Estimated by a model fitted to DFT

Task: estimate the ML-predicted r2SCAN+rVV10 result for Cu2SiS3(010) [Cc] on Cu2HgSiTe4(001) [I-42m].
Answer: W_sep 0.37 J m-2

Task: estimate the ML-predicted r2SCAN+rVV10 result for NiAs(10-10) [P63/mmc] on VH2(110) [Fm-3m].
Answer: W_sep 1.89 J m-2

Task: estimate the ML-predicted r2SCAN+rVV10 result for Pbcn W2C(101) on P63/mmc Ti2GaC(0001).
Answer: W_sep 4.8 J m-2

Q: What does ML-predicted r2SCAN+rVV10 give for FeAl6(001) [Cmcm] on LuMg(110) [Pm-3m]?
A: The W_sep is 2.52 J m-2.